Estimated by a model fitted to DFT

ML-HSE gives the Be_{Hf}-V_{Hf} associate in m-hafnia (remark: shallow levels aren't counted) a transition level (5-/6-) above Ev of 2.85 eV.
estimated HSE predicts that vacancy-mediated In diffusion on the Si sublattice in 4H-silicon carbide (space group No. 186) (q=+1) has a migration barrier of 7.02 eV.